Surrogate-model predictions

Within ML-estimated r2SCAN+rVV10, the K(110)–Ti-terminated orthorhombic perovskite-type CaTiO3(010) interface (remark: this method failed a lab check: a work of adhesion's change between two substrates) is found to have a work of interfacial separation per unit area of 1 J/m2.
Cmcm CrB(111) on Pm-3m HoHg(100) was studied in ML-estimated r2SCAN+rVV10, where its interface separation energy equals 3.4 J/m2.
F-43m GaP(110) on P63mc CdBr2(0001) was studied in ML-estimated r2SCAN+rVV10, where its interface separation energy equals 0.2 J/m2.
Within ML-estimated r2SCAN+rVV10, the CuAu(101)–rock salt-type TiN(001) interface (remark: this method has passed no lab check, and failed one on pairs that react) is found to have a work of interfacial separation per unit area of 1.6 J/m2.
Within ML-estimated r2SCAN+rVV10, CaO2(001) covered by rhombohedral BaTiO3(11-20) is found to have an interface separation energy of 0.9 J/m2.
Within ML-estimated r2SCAN+rVV10, cubic ZrO2(111) covered by SnSe(100) (Pnma) is found to have an interface separation energy of 0.4 J/m2.
Within ML-estimated r2SCAN+rVV10, LaSF(001) covered by NdScO3(100) is found to have an interface separation energy of 0.9 J/m2.
Na2O(110) covered by ZrSi2(001) was studied in ML-estimated r2SCAN+rVV10 (remark: this method failed a lab check: work of separation), where its interface separation energy equals 1.3 J/m2.
Hf2S(0001) covered by NdB6(111) was studied in ML-estimated r2SCAN+rVV10, where its interface separation energy equals 3.4 J/m2.
Within ML-estimated r2SCAN+rVV10, Y3TaO7(100) covered by ThN(100) (remark: this method failed a lab check: work of separation) is found to have an interface separation energy of 1.7 J/m2.
Within ML-estimated r2SCAN+rVV10, Pm-3m VIr3(100) on R-3m SrSn2As2(0001) is found to have an interface separation energy of 2.3 J/m2.
Immm V3B4(001) on Cmcm ZrSi2(001) was studied in ML-estimated r2SCAN+rVV10, where its interface separation energy equals 4.3 J/m2.
Within ML-estimated r2SCAN+rVV10, ScAl3N4(010) [wurtzite (11-20)] covered by Ba3MgNb2O9(0001) is found to have an interface separation energy of 1.8 J/m2.
Fm-3m Al(111) on Pnma LaBO3(101) was studied in ML-estimated r2SCAN+rVV10 (remark: this method failed a lab check: work of separation), where its interface separation energy equals 0.6 J/m2.
cubic GeTe(100) covered by Mo3Al2C(100) was studied in ML-estimated r2SCAN+rVV10 (remark: this method failed a lab check: work of separation), where its interface separation energy equals 2.1 J/m2.
I4/mmm In(110) on Pbcn Rh2O3(100) was studied in ML-estimated r2SCAN+rVV10 (remark: this method failed a lab check: work of separation), where its interface separation energy equals 2.1 J/m2.
Within ML-estimated r2SCAN+rVV10, LaPd3(100) covered by AuSn(10-10) is found to have an interface separation energy of 2.6 J/m2.
Within ML-estimated r2SCAN+rVV10, P-62m Pd2Si(11-21) on Imma BaAg2(011) is found to have an interface separation energy of 1.8 J/m2.
hexagonal Si3N4(10-10) covered by Sr2Nb2O7(010) was studied in ML-estimated r2SCAN+rVV10, where its interface separation energy equals 1.8 J/m2.
Within ML-estimated r2SCAN+rVV10, CaBr2(010) covered by cubic TaN(100) (remark: this method failed a lab check: work of separation) is found to have an interface separation energy of 0.4 J/m2.
Within ML-estimated r2SCAN+rVV10, LaPt2(100) covered by LuS(100) is found to have an interface separation energy of 2.3 J/m2.
I4/mcm Ta5Si3(101) on Cmcm YGe(001) was studied in ML-estimated r2SCAN+rVV10, where its interface separation energy equals 2.7 J/m2.
Co2AlSi2(0001) covered by HfSi(001) was studied in ML-estimated r2SCAN+rVV10, where its interface separation energy equals 3.6 J/m2.
triclinic HfZrO4(001) [baddeleyite (001)] covered by SmRh(100) was studied in ML-estimated r2SCAN+rVV10 (remark: this method failed a lab check: work of separation), where its interface separation energy equals 2.1 J/m2.
Pnma SrH2(011) on Pnnm FeSe2(010) was studied in ML-estimated r2SCAN+rVV10, where its interface separation energy equals 0.9 J/m2.
P-3m1 Co2AlSi2(01-11) on Pm-3m TiRu(111) was studied in ML-estimated r2SCAN+rVV10, where its interface separation energy equals 4.3 J/m2.
Zn2V2O7(111) covered by Ti4O5(100) was studied in ML-estimated r2SCAN+rVV10 (remark: this method failed a lab check: work of separation), where its interface separation energy equals 2.4 J/m2.
Within ML-estimated r2SCAN+rVV10, hexagonal BN(0001) covered by MgPSe3(0001) is found to have an interface separation energy of 0.3 J/m2.
CoGa(111) covered by LuMg(111) was studied in ML-estimated r2SCAN+rVV10, where its interface separation energy equals 3.9 J/m2.
Within ML-estimated r2SCAN+rVV10, Si(111) covered by BaPd(111) (remark: this method failed a lab check: work of separation) is found to have an interface separation energy of 2.2 J/m2.
Within ML-estimated r2SCAN+rVV10, cubic GeTe(100) covered by CdO(100) is found to have an interface separation energy of 0.9 J/m2.
Au2O3(010) covered by CaNb2O6(100) was studied in ML-estimated r2SCAN+rVV10, where its interface separation energy equals 1.3 J/m2.